Ga₄Rh₅Ba₂ (Fmmm) | ML-DFT-r2SCAN | smallest eigenvalue of the unscreened plasma frequency tensor 2.15 eV
Sn₂Sc₂Sr₂O (I4/mmm) | ML-DFT-r2SCAN | smallest eigenvalue of the unscreened plasma frequency tensor 0.92 eV
Al₄PtNiSc₂ (Amm2) | ML-DFT-r2SCAN | smallest eigenvalue of the unscreened plasma frequency tensor 2.83 eV
RhMoTa₄ (P4/mmm) | ML-DFT-r2SCAN | smallest eigenvalue of the unscreened plasma frequency tensor 3.78 eV